Estimates for ideal, clean interfaces

P213 PdGa(110) on Pm-3m YMg(110) was studied in surrogate r2SCAN+rVV10, where its work of separation equals 2.9 J/m². NbSi2 (0001) (P6222)/Nb4AlC3 (0001) (P63/mmc) was studied in surrogate r2SCAN+rVV10, where its work of separation equals 4.7 J/m². Hf5Si3 (10-10) (P63/mcm)/HfW2 (100) (Fd-3m) was studied in surrogate r2SCAN+rVV10, where its work of separation equals 4.7 J/m². Ba (110) on a W2C (101) (ζ-Fe2N structure) substrate was studied in surrogate r2SCAN+rVV10 (remark: this method has passed no lab check, and failed one on pairs that react), where its work of separation equals 2.2 J/m². YGa2 (11-20) (P6/mmm)/Ba2ZnSb2 (010) (Ibam) was studied in surrogate r2SCAN+rVV10 (remark: this method failed a lab check: work of separation), where its work of separation equals 1 J/m². Cu3Au (110) (Pm-3m)/W2C (010) (Pbcn) was studied in surrogate r2SCAN+rVV10, where its work of separation equals 3.6 J/m². Within surrogate r2SCAN+rVV10, AlP (111)A (F-43m)/BaF2 (111) (Fm-3m) is found to have a work of separation of 1 J/m². Tm (10-10) (P63/mmc)/KPrO2 (10-14) (R-3m) was studied in surrogate r2SCAN+rVV10 (remark: this method failed a lab check: work of separation), where its work of separation equals 1 J/m². Within surrogate r2SCAN+rVV10, Nb3Se4 (11-20) (P63/m)/HfSiS (001) (P4/nmm) is found to have a work of separation of 0.5 J/m². Mo3B2 (100) (P4/mbm)/LiF (100) (Fm-3m) was studied in surrogate r2SCAN+rVV10 (remark: this method failed a lab check: work of separation), where its work of separation equals 0.9 J/m². Within surrogate r2SCAN+rVV10, PdHg (110) (P4/mmm)/Cu3PSe4 (010) (Pmn21) (remark: this method failed a lab check: work of separation) is found to have a work of separation of 0.9 J/m². IrAs3 (100) (Im-3)/PbF4 (001) (I4/mmm) was studied in surrogate r2SCAN+rVV10, where its work of separation equals 1.9 J/m². Within surrogate r2SCAN+rVV10, Cr (111) (Im-3m)/CuI (10-10) (P63mc) (remark: this method failed a lab check: work of separation) is found to have a work of separation of 2.2 J/m². P-3m1 Er2O2Se(0001) on Cmcm BaCu4S3(010) was studied in surrogate r2SCAN+rVV10, where its work of separation equals 0.5 J/m². AlInAs2 (100) (P-4m2) [zincblende (110)]/ZnTe (110) (F-43m) was studied in surrogate r2SCAN+rVV10, where its work of separation equals 1.3 J/m². Immm Sr2PdO3(001) on P-3m1 SrMg2As2(0001) was studied in surrogate r2SCAN+rVV10, where its work of separation equals 1.2 J/m². Within surrogate r2SCAN+rVV10, Nb (110) (Im-3m)/Bi2SiO5 (100) (Cmc21) (remark: this method failed a lab check: work of separation) is found to have a work of separation of 3.8 J/m². P6/mmm NbB2(10-11) on Pnma LaInO3(001) was studied in surrogate r2SCAN+rVV10 (remark: this method failed a lab check: work of separation), where its work of separation equals 2.1 J/m². CuAl2 (101) (I4/mcm)/LaScO3 (100) (Pnma) was studied in surrogate r2SCAN+rVV10 (remark: this method failed a lab check: work of separation), where its work of separation equals 1.4 J/m². TiIr3 (100) (Pm-3m)/PtSn (10-11) (P63/mmc) was studied in surrogate r2SCAN+rVV10, where its work of separation equals 3.7 J/m². Pd5B2 (100) (C2/c)/In (101) (I4/mmm) was studied in surrogate r2SCAN+rVV10, where its work of separation equals 2.6 J/m². WC (10-10) (P-6m2)/MgB2 (10-11) (P6/mmm) was studied in surrogate r2SCAN+rVV10, where its work of separation equals 3.5 J/m². Pn-3m SiC2N4(110) on Pa-3 MgSe2(110) was studied in surrogate r2SCAN+rVV10, where its work of separation equals 0.7 J/m². AlSb (111)B (F-43m)/SrMg2As2 (0001) (P-3m1) was studied in surrogate r2SCAN+rVV10, where its work of separation equals 1.1 J/m². Within surrogate r2SCAN+rVV10, Pm-3m YPt3(110) on Fm-3m Cu(100) is found to have a work of separation of 3.7 J/m². Within surrogate r2SCAN+rVV10, Pnnm CuSe2(010) on P6/mmm TaB2(10-11) is found to have a work of separation of 1.3 J/m². Within surrogate r2SCAN+rVV10, YNi2 (110) (Fd-3m)/HfO2 (110) (Pca21) (remark: this method failed a lab check: work of separation) is found to have a work of separation of 2.6 J/m². Within surrogate r2SCAN+rVV10, Ir (110) (Fm-3m)/PbBr2 (001) (Pnma) (remark: this method failed a lab check: work of separation) is found to have a work of separation of 1.3 J/m². Within surrogate r2SCAN+rVV10, Fm-3m VH2(111) on Cmcm InVO4(011) (remark: this method failed a lab check: work of separation) is found to have a work of separation of 1.5 J/m². Li (110) (Im-3m)/Ni3P (101) (I-4) was studied in surrogate r2SCAN+rVV10, where its work of separation equals 2.5 J/m². Pm-3m BaSnO3(100) on I-42d MgGeP2(001) was studied in surrogate r2SCAN+rVV10, where its work of separation equals 1.8 J/m². Mo3B2 (201) (P4/mbm)/BiInO3 (010) (Pna21) was studied in surrogate r2SCAN+rVV10 (remark: this method failed a lab check: work of separation), where its work of separation equals 2.5 J/m².